Compound & Functional & Remark & Hole barrier from the first layer into the second [eV] \\
\hline
NaTaO$_{3}$/Bi$_{0.5}$Y$_{0.5}$AlO$_{3}$ heterostructure, coherently strained to (001)-oriented KTaO$_{3}$ & an ML model of a dielectric-dependent hybrid+SOC & this method failed a lab check & -0.40 \\
β-Al$_{1.25}$In$_{0.25}$Ga$_{0.5}$O$_{3}$/β-(In$_{0.125}$Ga$_{0.875}$)$_{2}$O$_{3}$ heterostructure, coherently strained to (001)-oriented β-Al$_{0.75}$Ga$_{1.25}$O$_{3}$ & an ML model of a dielectric-dependent hybrid+SOC & this method failed a lab check & -0.24 \\
β-Al$_{0.25}$In$_{0.25}$Ga$_{1.5}$O$_{3}$/β-(In$_{0.125}$Ga$_{0.875}$)$_{2}$O$_{3}$ heterostructure, coherently strained to (010)-oriented β-Al$_{0.75}$Ga$_{1.25}$O$_{3}$ & an ML model of a dielectric-dependent hybrid+SOC & this method failed a lab check & 0.05 \\
LaScO$_{3}$/BaSn$_{0.25}$Ti$_{0.75}$O$_{3}$ heterostructure, coherently strained to (001)-oriented Sr$_{0.5}$Pb$_{0.5}$SnO$_{3}$ & an ML model of a dielectric-dependent hybrid+SOC & this method failed a lab check & -0.08 \\
β-AlGaO$_{3}$/β-AlIn$_{0.25}$Ga$_{0.75}$O$_{3}$ heterostructure, coherently strained to (010)-oriented β-Al$_{0.75}$Ga$_{1.25}$O$_{3}$ & an ML model of a dielectric-dependent hybrid+SOC & this method failed a lab check & 0.06 \\
SrHfO$_{3}$/NaNbO$_{3}$ heterostructure, coherently strained to (001)-oriented SrTiO$_{3}$ & an ML model of a dielectric-dependent hybrid+SOC & this method failed a lab check & -0.26 \\
Sr$_{0.5}$Ca$_{0.5}$Zr$_{0.75}$Hf$_{0.25}$O$_{3}$/KNbO$_{3}$ heterostructure, coherently strained to (001)-oriented LSAT & an ML model of a dielectric-dependent hybrid+SOC & this method failed a lab check & -0.23 \\
β-Al1.5In0.5O3/β-AlIn0.25Ga0.75O3 on β-Al0.75Ga1.25O3(−201) & an ML model of a dielectric-dependent hybrid+SOC & this method failed a lab check & 0.03 \\
KTa0.75Nb0.25O3/LaAl0.25Sc0.75O3 on SrTiO3(001) & an ML model of a dielectric-dependent hybrid+SOC & this method failed a lab check & -0.22 \\
Ba$_{0.5}$Pb$_{0.5}$SnO$_{3}$/BaSnO$_{3}$ heterostructure, coherently strained to (001)-oriented SrTiO$_{3}$ & an ML model of a dielectric-dependent hybrid+SOC & this method failed a lab check & 0.80 \\
β-AlIn$_{0.5}$Ga$_{0.5}$O$_{3}$/β-AlGaO$_{3}$ heterostructure, coherently strained to ($\bar{2}$01)-oriented β-Ga$_{2}$O$_{3}$ & an ML model of a dielectric-dependent hybrid+SOC & this method failed a lab check & 0.43 \\
CaSnO$_{3}$/Ba$_{0.5}$Sr$_{0.5}$GeO$_{3}$ heterostructure, coherently strained to (001)-oriented LSAT & an ML model of a dielectric-dependent hybrid+SOC & this method failed a lab check & -0.96 \\
NaTa0.25Sb0.75O3/KNbO3 on KNbO3(001) & an ML model of a dielectric-dependent hybrid+SOC & this method failed a lab check & -0.48 \\
LaAl$_{0.75}$Bi$_{0.25}$O$_{3}$/KNbO$_{3}$ heterostructure, coherently strained to (001)-oriented Ba$_{0.5}$Pb$_{0.5}$Hf$_{0.25}$Sn$_{0.75}$O$_{3}$ & an ML model of a dielectric-dependent hybrid+SOC & this method failed a lab check & 0.01 \\
Ba$_{0.5}$Sr$_{0.5}$Hf$_{0.75}$Ti$_{0.25}$O$_{3}$/K$_{0.5}$Ag$_{0.5}$SbO$_{3}$ heterostructure, coherently strained to (001)-oriented La$_{0.5}$Y$_{0.5}$ScO$_{3}$ & an ML model of a dielectric-dependent hybrid+SOC & this method failed a lab check & -0.70 \\
KTaO$_{3}$/BiGaO$_{3}$ heterostructure, coherently strained to (001)-oriented SrZr$_{0.75}$Ge$_{0.25}$O$_{3}$ & an ML model of a dielectric-dependent hybrid+SOC & this method failed a lab check & -0.77 \\
LaScO$_{3}$/La$_{0.5}$Y$_{0.5}$ScO$_{3}$ heterostructure, coherently strained to (001)-oriented YInO$_{3}$ & an ML model of a dielectric-dependent hybrid+SOC & this method failed a lab check & -0.03 \\
SrHf$_{0.75}$Ti$_{0.25}$O$_{3}$/Ba$_{0.5}$Sr$_{0.5}$Zr$_{0.75}$Sn$_{0.25}$O$_{3}$ heterostructure, coherently strained to (001)-oriented SrSnO$_{3}$ & an ML model of a dielectric-dependent hybrid+SOC & this method failed a lab check & 0.30 \\
PbTiO$_{3}$/Ba$_{0.5}$Ca$_{0.5}$SnO$_{3}$ heterostructure, coherently strained to (001)-oriented SrTiO$_{3}$ & an ML model of a dielectric-dependent hybrid+SOC & this method failed a lab check & 1.89 \\
β-Ga2O3/β-Al0.75In0.5Ga0.75O3 on β-Al1.5In0.5O3(001) & an ML model of a dielectric-dependent hybrid+SOC & this method failed a lab check & -0.12 \\
YInO3/YLuO3 on SrTiO3(001) & an ML model of a dielectric-dependent hybrid+SOC & this method failed a lab check & -0.24 \\
NaSbO3/Y0.5Bi0.5ScO3 on SrTiO3(001) & an ML model of a dielectric-dependent hybrid+SOC & this method failed a lab check & -1.80 \\
β-Al$_{1.5}$In$_{0.25}$Ga$_{0.25}$O$_{3}$/β-AlGaO$_{3}$ heterostructure, coherently strained to (001)-oriented β-AlGaO$_{3}$ & an ML model of a dielectric-dependent hybrid+SOC & this method failed a lab check & -0.12 \\
AgNbO$_{3}$/KTaO$_{3}$ heterostructure, coherently strained to (001)-oriented Ba$_{0.5}$Pb$_{0.5}$TiO$_{3}$ & an ML model of a dielectric-dependent hybrid+SOC & this method failed a lab check & 0.88 \\
β-Ga$_{2}$O$_{3}$/β-Al$_{0.75}$In$_{0.5}$Ga$_{0.75}$O$_{3}$ heterostructure, coherently strained to (001)-oriented β-Al$_{1.25}$In$_{0.25}$Ga$_{0.5}$O$_{3}$ & an ML model of a dielectric-dependent hybrid+SOC & this method failed a lab check & -0.18 \\
KNbO$_{3}$/PbTiO$_{3}$ heterostructure, coherently strained to (001)-oriented Ba$_{0.5}$Sr$_{0.5}$ZrO$_{3}$ & an ML model of a dielectric-dependent hybrid+SOC & this method failed a lab check & -0.58 \\
LaAl$_{0.75}$Sc$_{0.25}$O$_{3}$/PbZr$_{0.25}$Ge$_{0.75}$O$_{3}$ heterostructure, coherently strained to (001)-oriented CaSnO$_{3}$ & an ML model of a dielectric-dependent hybrid+SOC & this method failed a lab check & -0.86 \\
β-Al$_{0.25}$In$_{0.5}$Ga$_{1.25}$O$_{3}$/β-Al$_{0.5}$In$_{0.5}$GaO$_{3}$ heterostructure, coherently strained to ($\bar{2}$01)-oriented β-In$_{0.25}$Ga$_{1.75}$O$_{3}$ & an ML model of a dielectric-dependent hybrid+SOC & this method failed a lab check & -0.04 \\
KTa$_{0.75}$Sb$_{0.25}$O$_{3}$/KTa$_{0.75}$Nb$_{0.25}$O$_{3}$ heterostructure, coherently strained to (001)-oriented NaNbO$_{3}$ & an ML model of a dielectric-dependent hybrid+SOC & this method failed a lab check & -0.28 \\
β-Al0.75In0.5Ga0.75O3/β-Al0.75In0.25GaO3 on β-Al0.5In0.25Ga1.25O3(−201) & an ML model of a dielectric-dependent hybrid+SOC & this method failed a lab check & 0.24 \\
β-Al$_{0.25}$In$_{0.25}$Ga$_{1.5}$O$_{3}$/β-(Al$_{0.375}$Ga$_{0.625}$)$_{2}$O$_{3}$ heterostructure, coherently strained to (010)-oriented β-Al$_{0.5}$Ga$_{1.5}$O$_{3}$ & an ML model of a dielectric-dependent hybrid+SOC & this method failed a lab check & 0.02 \\
Sr$_{0.5}$Pb$_{0.5}$SnO$_{3}$/SrSnO$_{3}$ heterostructure, coherently strained to (001)-oriented AgTa$_{0.25}$Sb$_{0.75}$O$_{3}$ & an ML model of a dielectric-dependent hybrid+SOC & this method failed a lab check & 1.34 \\